Surrogate-model predictions for possibly hypothetical materials (not simulated directly)

[ML-r2SCAN+rVV10] AgSi2Te3 in Immm, neutral Te vacancy, Te-rich: energy of formation = 1.06 eV